# Approximate values from a learned model for known or invented materials (not simulated directly)

ML-DFT (r2SCAN) predicts that amorphous Hf58Ta20La11Si11 oxide (remark: a learned potential made the glass) has a static dielectric constant of 17.
ML-r2SCAN+rVV10 predicts that amorphous Ge30As21Te49 (remark: a learned potential made the glass) has a density of 5.3 g/cm³.
ML-DFT (r2SCAN) gives a (010)-oriented Ti2ZrO6 surface (#8) (from the bulk band edges) an ionization energy of 7.1 eV.
ML-DFT (r2SCAN) gives GaCsBr4 (#14) an electronic permittivity by r2SCAN of 2.9.
ML-HSE06 with spin–orbit coupling gives the junction between GaAs and GaAs1−xPx (x = 0.5625) grown on Si(001) (remark: this method failed a lab check) a hole barrier from the first layer into the second of 0.3 eV.
ML-r2SCAN+rVV10 with HSE06 band edges gives F-43m InSb(100) on R3m GeTe(11-20) a valence offset (film less substrate) of 0.0 eV.
ML-DFT (r2SCAN) predicts that Si(001) contacted by Pt3In has an interface energy of -1.2 J/m².
ML-r2SCAN with HSE06 band edges predicts that In vacancy in In3AsO4 (P63) (in the growth that favours it most) (remark: further charges may be stable) has a formation energy with Fermi level in mid gap of 0.4 eV.